Machine-learning estimates, not calculations

[surrogate HSE06] wurtzite GaN, P-on-Ga substitution with Na at a site normally held by Ga as its nearest neighbour: complex binding energy with E_F at the conduction band's bottom = 1.79 eV
[surrogate HSE06] CuAu-I ordered InGaAs2 [P-4m2], Mo_In-Y_In pair, an ordered alloy: binding energy of the 0 complex = 0.05 eV
[estimated HSE06] diamond cubic Si [Fd-3m], nearest-neighbour configuration of a single Cl interstitial and an extra Co atom between lattice sites: E_B (neutral) = 0.93 eV
[estimated HSE06 hybrid DFT] quartz (SiO2) [P3221], Ag substitutional on Si neighboring a vanadium interstitial: binding energy (positive if they attract) (Ag_Si(-1) + vanadium_i(+2) → Ag_Si–vanadium_i(+1)) = 4.06 eV
[surrogate HSE06] 4H-SiC [P63mc], Mg on Si's site next to interstitial Na: binding energy (positive if they attract) (Mg_Si(-1) + Na_i(+1) → Mg_Si–Na_i(0)) = 0.93 eV
[ML-predicted HSE06] θ-Al2O3, Lu on Al's site next to Mo on Al's site (remark: shallow levels aren't counted): transition level above valence band (+1/0) = 3.7 eV
[surrogate HSE06] baddeleyite-type HfO2, one N atom in place of a host O atom with substitutional N on the O site as its nearest neighbour (remark: shallow levels aren't counted): energy of the +1/-2 transition above the valence band top = 2.59 eV
[ML-HSE06] monoclinic ZrO2, Si on the O site paired with a Sr atom occupying a Zr site (remark: shallow levels aren't counted): transition level above valence band (+2/0) = 3.22 eV
[surrogate HSE06] C [Fd-3m], substitutional Ti on the C sublattice beside B at a C site: energy gain upon B_C(-1) + Ti_C(0) → B_C–Ti_C(-1) = -0.91 eV
[ML-predicted HSE06] hexagonal La2O3, Sn at a site normally held by La in the first coordination shell of Ta substituting for La: energy released by the reaction Sn_La(+1) + Ta_La(+2) → Sn_La–Ta_La(+3) = 0.31 eV
[ML-HSE06] rutile TiO2, Cl at an O site beside an Al atom occupying a Ti site (remark: shallow levels aren't counted): transition level above valence band (+3/+2) = 0.39 eV
[ML-predicted HSE06] cubic CeO2, nearest-neighbor pair of a Mn_i interstitial and a V_O vacancy: complex binding energy for total charge 0 = 0.95 eV
[surrogate HSE06] bixbyite In2O3, nearest-neighbour configuration of the N_O substitutional defect and Be occupying one In site: binding energy (positive if they attract) (Be_In(-1) + N_O(+3) → Be_In–N_O(+2)) = 2.83 eV
[ML-estimated HSE06] HfZrO4 [Pc], La on Zr's site next to a vacancy of Hf, an ordered alloy: pair binding energy for a Fermi level at mid-gap = -0.1 eV
[ML-estimated HSE06] zinc-blende InP, substitutional N on the P site immediately neighbouring K occupying one In site: equilibrium binding energy at the valence band's top = 0.85 eV
[ML-estimated HSE06] InGaZnO4 [P2/m], Si on O's site next to interstitial O, an ordered alloy: binding energy of the +4 complex = 2.49 eV